Learned estimates of DFT results for known or invented materials (not simulated directly)

- Co3Cr2P6O24Te in P1: ML-r2SCAN+U band-gap shift per unit pressure 2 meV/GPa
- V2AgAs2SO12 in P21/c: ML-r2SCAN+U band-gap shift per unit pressure -15 meV/GPa
- Bi4MnO3S3Se in Pmmn: ML-r2SCAN+rVV10 band-gap shift per unit pressure -24 meV/GPa
- CrMg2O5 in C2/m: ML-DFT-r2SCAN band-gap shift per unit pressure -42 meV/GPa
- BaC4Ni3O12 in R32: ML-r2SCAN+U band-gap shift per unit pressure 28 meV/GPa
- Al2Se3Te2TiTl2 in C2/m: ML-DFT-r2SCAN band-gap shift per unit pressure -27 meV/GPa
- AgFeW2O8 in C2/c: ML-DFT-r2SCAN band-gap shift per unit pressure -23 meV/GPa
- CaSSb in P213: ML-DFT-r2SCAN band-gap shift per unit pressure -18 meV/GPa